- Na3GdAs2S8 [C2/c]: ML-r2SCAN+rVV10 (remark: without LO-TO splitting) top optical phonon 445 cm⁻¹
- RbSi2BO6 [P212121, orthorhombic]: ML-r²SCAN (remark: without LO-TO splitting) top optical phonon 1236 cm⁻¹
- Ga2Se5 [C2/m, monoclinic]: ML-r2SCAN+rVV10 (remark: without LO-TO splitting) top optical phonon 310 cm⁻¹
- CsNaRuF6 [P312]: ML-r2SCANh (remark: without LO-TO splitting) top optical phonon 585 cm⁻¹
- BaNiTe3 [I4mm, tetragonal]: ML-r²SCAN (remark: without LO-TO splitting) top optical phonon 193 cm⁻¹
- Ba2Ti6O11N2 [C2/m, monoclinic]: ML-r²SCAN (remark: without LO-TO splitting) top optical phonon 900 cm⁻¹
- Al3SiCN3 [P3m1, trigonal]: ML-r2SCANh (remark: without LO-TO splitting) top optical phonon 875 cm⁻¹
- Cr2ZnC [P63/mmc, hexagonal]: ML-r²SCAN (remark: without LO-TO splitting) top optical phonon 702 cm⁻¹
- PrHfZnAsC2O7 [P4/nmm]: ML-r²SCAN (remark: without LO-TO splitting) top optical phonon 1531 cm⁻¹
- LiGaTe2 [Pna21, orthorhombic]: ML-r²SCAN (remark: without LO-TO splitting) top optical phonon 317 cm⁻¹
- Ba4Al6O13 [I-43m, cubic]: ML-r²SCAN (remark: without LO-TO splitting) top optical phonon 917 cm⁻¹
- C16H13N3S [P-1, triclinic]: ML-r2SCAN+U+rVV10 (remark: without LO-TO splitting) top optical phonon 3157 cm⁻¹
- CaMn6F12 [P1, triclinic]: ML-r²SCAN (remark: without LO-TO splitting) top optical phonon 444 cm⁻¹
- Fr2NbIBr5 [I4mm, tetragonal]: ML-r2SCAN+rVV10 (remark: without LO-TO splitting) top optical phonon 240 cm⁻¹
- Na3Sm2YBe3F18 [P21/m, monoclinic]: ML-r²SCAN (remark: without LO-TO splitting) top optical phonon 878 cm⁻¹
- Mg2SeSO2 [P-1, triclinic]: ML-r²SCAN (remark: without LO-TO splitting) top optical phonon 723 cm⁻¹
- C4H10CaCl4F6N2 [C2/c, monoclinic]: ML-r2SCAN+rVV10 (remark: without LO-TO splitting) top optical phonon 3462 cm⁻¹
- SrBr2 [Pnma, orthorhombic]: ML-r2SCAN+rVV10 (remark: without LO-TO splitting) top optical phonon 161 cm⁻¹
- Sr5La5As2P3Se5 [Cm, monoclinic]: ML-r²SCAN (remark: without LO-TO splitting) top optical phonon 242 cm⁻¹
- YTa2O5N [P21, monoclinic]: ML-r²SCAN (remark: without LO-TO splitting) top optical phonon 909 cm⁻¹
- Ba3B19O7 [C2, monoclinic]: ML-r²SCAN (remark: without LO-TO splitting) top optical phonon 1226 cm⁻¹
- ZnIn3SnP5 [C222, orthorhombic]: ML-r2SCAN+rVV10 (remark: without LO-TO splitting) top optical phonon 358 cm⁻¹
- MgMnV2O7 [C2, monoclinic]: ML-r2SCAN+U (remark: without LO-TO splitting) top optical phonon 913 cm⁻¹
- Ca5SiO4(PO4)2 [P212121, orthorhombic]: ML-r2SCANh (remark: without LO-TO splitting) top optical phonon 1162 cm⁻¹
- AcFeO2Se [P21/m, monoclinic]: ML-r²SCAN (remark: without LO-TO splitting) top optical phonon 591 cm⁻¹
- Lu2ScPO7 [R3m, rhombohedral]: ML-r2SCANh (remark: without LO-TO splitting) top optical phonon 986 cm⁻¹
- KPuH2Br8 [P-1]: ML-r2SCAN+rVV10 (remark: without LO-TO splitting) top optical phonon 1307 cm⁻¹
- SiFeCoGa [R-3m]: ML-r²SCAN (remark: without LO-TO splitting) top optical phonon 359 cm⁻¹
- Ta3Br8 [P-3m1, trigonal]: ML-r2SCAN+rVV10 (remark: without LO-TO splitting) top optical phonon 281 cm⁻¹
- Li3Nb3WO12 [R3, rhombohedral]: ML-r²SCAN (remark: without LO-TO splitting) top optical phonon 933 cm⁻¹
- Al23ZnCr3Ni15Ru6 [Cc, monoclinic]: ML-r²SCAN (remark: without LO-TO splitting) top optical phonon 420 cm⁻¹
- Rb2Hf3OF12 [R-3m]: ML-r²SCAN (remark: without LO-TO splitting) top optical phonon 675 cm⁻¹